A fitted model's guesses for materials that may not exist (not first-principles results).

When Cu(001) on TiO2(110) (brookite structure) is calculated with ML-r2SCAN+rVV10 with HSE06 band edges, the Schottky barrier height for electrons is 0.39 eV.
We ran ML-r2SCAN+rVV10 with HSE06 band edges on NiAl(110) deposited on ZnO(11$\bar{2}$0) and found that its Schottky barrier height for electrons is -0.07 eV.
When Sr(111) on LiAlO2(100) (γ-LiAlO2 structure) is calculated with ML-r2SCAN+rVV10 with HSE06 band edges, the Schottky barrier height for electrons is 0.87 eV.
When Rh(111) deposited on SnO2-terminated BaSnO$_3$(001) is calculated with ML-r2SCAN+rVV10 with HSE06 band edges, the Schottky barrier height for electrons is 0.33 eV.
When CuZn(110) deposited on LaGaO$_3$(010) is calculated with ML-r2SCAN+rVV10 with HSE06 band edges, the Schottky barrier height for electrons is 2.70 eV.
When Pt$_3$Sn(111) deposited on BP(110) is calculated with ML-r2SCAN+rVV10 with HSE06 band edges, the Schottky barrier height for electrons is 1.37 eV.
When CuAu(101) deposited on LaPO$_4$(010) is calculated with ML-r2SCAN+rVV10 with HSE06 band edges, the Schottky barrier height for electrons is 3.97 eV.
We ran ML-r2SCAN+rVV10 with HSE06 band edges on Ga(010) deposited on ZnF$_2$(110) and found that its Schottky barrier height for electrons is 1.27 eV.
We ran ML-r2SCAN+rVV10 with HSE06 band edges on Zn(0001) on TiO2-ended BaTiO3(001) (cubic perovskite structure) and found that its Schottky barrier height for electrons is -0.01 eV.
When Mg(0001) on Y2Si2O7(110) (thortveitite structure) is calculated with ML-r2SCAN+rVV10 with HSE06 band edges, the Schottky barrier height for electrons is 1.60 eV.
When Re(0001) deposited on Si$_2$N$_2$O(110) is calculated with ML-r2SCAN+rVV10 with HSE06 band edges, the Schottky barrier height for electrons is 4.09 eV.
We ran ML-r2SCAN+rVV10 with HSE06 band edges on Ca(111) deposited on Al-terminated LiAlO$_2$(101) and found that its Schottky barrier height for electrons is 1.88 eV.
When V(110) deposited on AlF$_3$(01$\bar{1}$2) is calculated with ML-r2SCAN+rVV10 with HSE06 band edges, the Schottky barrier height for electrons is 3.09 eV.
We ran ML-r2SCAN+rVV10 with HSE06 band edges on Li(110) deposited on NaTaO$_3$(010) and found that its Schottky barrier height for electrons is -0.03 eV.
When Re(0001) on YOF(0001) (rhombohedral oxyfluoride structure) is calculated with ML-r2SCAN+rVV10 with HSE06 band edges, the Schottky barrier height for electrons is 2.97 eV.
We ran ML-r2SCAN+rVV10 with HSE06 band edges on Ir(111) deposited on Ca-terminated CaSnO$_3$(010) and found that its Schottky barrier height for electrons is 1.00 eV.
When Zr(0001) deposited on ZrO2-terminated BaZrO$_3$(001) is calculated with ML-r2SCAN+rVV10 with HSE06 band edges, the Schottky barrier height for electrons is 0.63 eV.
When Mo(110) deposited on Ta$_2$O$_5$(100) is calculated with ML-r2SCAN+rVV10 with HSE06 band edges, the Schottky barrier height for electrons is 1.03 eV.
We ran ML-r2SCAN+rVV10 with HSE06 band edges on CuZn(110) deposited on InTaO$_4$(010) and found that its Schottky barrier height for electrons is 1.84 eV.
When Mo(110) deposited on zinc blende-type SiC(110) is calculated with ML-r2SCAN+rVV10 with HSE06 band edges, the Schottky barrier height for electrons is 0.55 eV.
When Re(0001) deposited on SnO2-terminated BaSnO$_3$(001) is calculated with ML-r2SCAN+rVV10 with HSE06 band edges, the Schottky barrier height for electrons is -0.27 eV.
When Ir(001) deposited on ZnTiO$_3$(10$\bar{1}$4) is calculated with ML-r2SCAN+rVV10 with HSE06 band edges, the Schottky barrier height for electrons is 1.84 eV.
When Ir(001) deposited on Hf-terminated SrHfO$_3$(010) is calculated with ML-r2SCAN+rVV10 with HSE06 band edges, the Schottky barrier height for electrons is 3.06 eV.
When Pd(111) on Ta3N5(110) (pseudobrookite structure) is calculated with ML-r2SCAN+rVV10 with HSE06 band edges, the Schottky barrier height for electrons is 0.81 eV.